V3Sn on Ge(111); ML-r²SCAN; interfacial energy γ: 0.55 J/m²
NbS–BAs(110) interface; ML-r²SCAN; interfacial energy γ: 0.61 J/m²
TaSi2–GaAs(110) interface; ML-r²SCAN; interfacial energy γ: 1.57 J/m²
YAs on AlN(000-1); ML-r²SCAN; interfacial energy γ: 2.12 J/m²
HfSi–AlGaN2(0001) interface; ML-r²SCAN; interfacial energy γ: 0.65 J/m²
NbPd3–ZnO(0001) interface; ML-r²SCAN; interfacial energy γ: 0.75 J/m²
LaTe–GaN(000-1) interface; ML-r²SCAN; interfacial energy γ: 1.18 J/m²
HfNi2Ga on AlN(000-1); ML-r²SCAN; interfacial energy γ: 1.73 J/m²
Ta2C on AlGaSb2(001); ML-r²SCAN; interfacial energy γ: 1.42 J/m²
ScPd–AlSb(110) interface; ML-r²SCAN; interfacial energy γ: 0.19 J/m²
ScPd–InP(001) interface; ML-r²SCAN; interfacial energy γ: -0.28 J/m²
YIn–SiGe(001) interface; ML-r²SCAN; interfacial energy γ: -0.27 J/m²